Surrogate-model predictions for possibly hypothetical materials (not simulated directly):

ML-r2SCAN run on Rb2Mo2In6Mg2As4S13 in I222, (100) surface finished: ionization potential = 5.00 eV
ML-r²SCAN+rVV10 run on tetragonal copper gallium sulfide in P-4m2, tetragonal, (001) slab finished: ionization potential = 4.87 eV
ML-r²SCAN+U run on MgZn2O3 in P61, (11-21) surface finished: ionization potential = 5.87 eV
ML-r²SCAN+rVV10 run on monoclinic ZnInGaSe4 in P2_1/m, monoclinic, (001) slab finished: ionization potential = 6.16 eV
ML-r2SCAN run on trigonal KCaBiCl6 in P-31c, trigonal, (10-11) slab finished: ionization potential = 7.12 eV
ML-r2SCAN run on triclinic C12H8Cl3NO2S in P-1, triclinic, (112) slab finished: ionization potential = 5.99 eV
ML-r²SCAN+U run on Li2MnSiO4 in Pmn21, (010) surface finished: ionization potential = 5.03 eV
ML-r2SCAN run on NdMoN3 in Pna21, (100) surface (remark: 4f levels left out) finished: ionization potential = 5.48 eV